Estimated by a model fitted to DFT

tetragonal SrTiO₃, migration of the fluorine interstitial, -1 charge state by ML-predicted HSE06 => migration barrier 1.04 eV
zinc-blende GaP [F-43m], substitutional yttrium impurity at the gallium site paired with a substitutional niobium impurity at the gallium site by estimated HSE06 => association energy (Nb_Ga⁻¹ + Y_Ga⁰ → (Nb_Ga–Y_Ga)⁻¹, energy cost of separating the pair) 0.11 eV
corundum (Al₂O₃), substitutional phosphorus impurity at the oxygen site paired with a substitutional chlorine impurity at the oxygen site by estimated HSE06 (remark: shallow levels aren't counted) => charge-state transition level (+4/+3) referenced to the VBM 1.59 eV
cubic Y2O3 [Ia-3], Cu on Y's site next to Y on O's site by ML-predicted HSE06 (remark: shallow levels aren't counted) => charge-state transition level (−2/−3) under the CBM 0.69 eV
diamond cubic Si [Fd-3m], Be on Si's site next to O on Si's site by ML-estimated HSE06 => association energy (neutral defects, energy cost of separating the pair) 3.42 eV
4H-SiC, silicon antisite on the carbon site paired with a substitutional cobalt impurity at the carbon site by surrogate HSE06 (remark: shallow levels aren't counted) => charge-state transition level (+2/+1) under the CBM 2.48 eV
InGaZnO₄ [P2/m], substitutional tin impurity at the zinc site paired with a substitutional hafnium impurity at the indium site, ordered alloy phase by ML-estimated HSE06 (remark: shallow levels aren't counted) => charge-state transition level (+2/+1) referenced to the VBM 2.93 eV
ordered Hf₀.₅Zr₀.₅O₂ [Pc], substitutional tellurium impurity at the oxygen site paired with a substitutional beryllium impurity at the hafnium site, ordered alloy phase by ML-HSE06 => association energy (Be_Hf⁻² + Te_O⁺⁴ → (Be_Hf–Te_O)⁺², energy cost of separating the pair) 4.47 eV
wurtzite GaN [P63mc], Al on Ga's site next to Mo on Ga's site by estimated HSE06 => association energy (neutral defects, energy cost of separating the pair) 0.02 eV
diamond-cubic Ge [Fd-3m], potassium interstitial defect paired with a substitutional tin atom by surrogate HSE06 => association energy (neutral defects, energy cost of separating the pair) 0.06 eV
m-ZrO₂, potassium interstitial defect paired with a substitutional magnesium impurity at the zirconium site by ML-estimated HSE06 => association energy (neutral defects, energy cost of separating the pair) 4.29 eV
m-HfO₂, substitutional phosphorus impurity at the hafnium site paired with a substitutional boron impurity at the hafnium site by ML-predicted HSE06 => association energy (B_Hf⁻¹ + P_Hf⁻³ → (B_Hf–P_Hf)⁻⁴, energy cost of separating the pair) 0.39 eV
zircon-type HfSiO₄, fluorine interstitial defect paired with a substitutional barium impurity at the silicon site by ML-HSE06 (remark: shallow levels aren't counted) => charge-state transition level (+2/+1) referenced to the VBM 0.55 eV
zinc-blende Si₀.₅Ge₀.₅, nitrogen interstitial defect paired with a substitutional gold impurity at the germanium site, ordered alloy phase by ML-HSE06 (remark: shallow levels aren't counted) => charge-state transition level (−1/−2) under the CBM 0.2 eV
rutile TiO2 [P42/mnm], Cl on O's site next to Se on O's site by ML-HSE06 => association energy (neutral defects, energy cost of separating the pair) 0.06 eV
zinc-blende GaAs, substitutional tantalum impurity at the gallium site paired with a gallium antisite on the arsenic site by ML-HSE06 (remark: shallow levels aren't counted) => charge-state transition level (0/−1) referenced to the VBM 1.21 eV
h-BN [P6₃/mmc], vacancy on the boron sublattice paired with a substitutional fluorine impurity at the nitrogen site by ML-estimated HSE06 => association energy (EF at midgap, energy cost of separating the pair) 5.3 eV
MgO [Fm-3m], B on Mg's site next to Nb on Mg's site by ML-estimated HSE06 (remark: shallow levels aren't counted) => charge-state transition level (−1/−2) referenced to the VBM 6.39 eV
CdTe [F-43m], Hf migration by the interstitial mechanism, zinc-blende, charge +1 by ML-estimated r2SCAN => migration barrier 1.31 eV
bixbyite Sc₂O₃, migration of the zirconium interstitial, +2 charge state by ML-estimated r2SCAN => migration barrier 2.19 eV
α-quartz SiO₂ [P3₂21], potassium interstitial defect paired with a substitutional tellurium impurity at the oxygen site by ML-predicted HSE06 => association energy (Te_O⁰ + Kᵢ⁺¹ → (Te_O–Kᵢ)⁺¹, energy cost of separating the pair) 0.36 eV
zinc-blende ZnS, sodium interstitial defect paired with a substitutional chlorine impurity at the sulfur site by estimated HSE06 => association energy (neutral defects, energy cost of separating the pair) -0.05 eV
molybdenite (MoS₂) [P6₃/mmc], copper interstitial defect paired with a substitutional rhenium impurity at the molybdenum site by ML-predicted HSE06 => association energy (Re_Mo⁺¹ + Cuᵢ⁺¹ → (Re_Mo–Cuᵢ)⁺², energy cost of separating the pair) -0.39 eV
wurtzite AlN [P6₃mc], substitutional manganese impurity at the aluminum site paired with a substitutional carbon impurity at the nitrogen site by ML-predicted HSE06 (remark: shallow levels aren't counted) => charge-state transition level (−1/−2) referenced to the VBM 3.82 eV